Estimates, from a fitted model

For each compound: ML-estimated band-gap energy [eV]; ML-estimated Debye temperature [kelvin]; ML-estimated volume per atom [Å³]; ML-estimated high-frequency dielectric constant
Ti6.19Rb1.54Cu1.81O16 is 2.05 490 12.25 4.66
KZn2BiI2O3 is 3.42 180 24.7 4.01
Ca0.4La1.6MnO4 is 2.53 410 13.50 4.71
Sr0.2Ba0.8HgGeSe4 is 2.39 170 29.0 6.4
Sn0.75Ba0.25PbSe2 is 0.43 190 29.0 20.9
RuO1.99S0.01 is 0.60 580 10.41 16.5
SrGa2S4 is 3.98 290 23.6 4.85
Na10Mo3Pt2O16 is 2.21 340 12.75 3.73
Na2TiGe3O9 (P-3c1) is 3.76 480 12.44 3.27
Zn0.53Hg0.47Se is 0.83 190 25.3 8.2
Cd2CuGa0.6In0.4Se4 is 1.26 210 25.2 6.9
Sr2FeP5Pd2O20 is 1.83 420 12.79 3.57
K2NiGe2.25Si0.75Se8 is 1.69 180 27.3 5.6
Rb2Mo2.87W0.13Se3O16 is 3.13 270 15.47 3.99
Na3Nb2AsS11 is 2.05 240 22.8 5.2
Gd2AlFeO6 is 2.74 520 11.07 4.63